Estimates, from a fitted model

Columns: ML-estimated formation enthalpy [eV/atom]; ML-estimated Debye temperature θ_D [kelvins]; ML-estimated highest phonon frequency [cm⁻¹]; ML-estimated isotropic shear modulus [GPa]
Fe0.99Ni0.01S1.33 is -0.56 310 390 25.4
Ce0.6La0.4O1.85 is -3.79 430 530 72
S2PtCl6 is -0.42 150 510 6.5
HfS2Cl12 is -0.87 150 540 5.4
Eu3Ga2(SiS4)3 (Ia-3d, #230) is -1.43 280 540 24.7
GdO3Rh is -2.45 410 640 79
Si3Ag3AsO9 is -1.98 350 1100 28.0
GeS3 (P2_1/m, #11) is -0.35 220 490 11.0
Sc3Si5 is -0.66 590 420 73
Ga(HO)3 is -1.48 520 3200 38.0
F6Fe2Ni is -2.44 430 530 36.2
CdAg2 is -0.06 200 150 23.8
Mn2Ge (Pbcn, #60) is -0.17 370 290 53
Y54Se17 is -1.00 260 190 32.4
NbHN2 is -0.66 510 2200 73
Sc2Se3 (scandium(III) selenide) (Fddd, #70) is -1.91 300 290 34.0
KTbO2 is -3.04 390 460 53
P2O is -0.86 310 810 15.0
Ga0.34Fe1.66O3 is -1.78 580 700 75
La4LuP2F9 is -3.77 340 470 41.8
CeHg3 is -0.44 140 120 18.9
Cs2Te3Ag4 is -0.57 130 150 9.9
TbErH6 is -0.63 420 1600 53
Zr0.02Hf0.98NCl0.7 is -2.06 290 700 45.9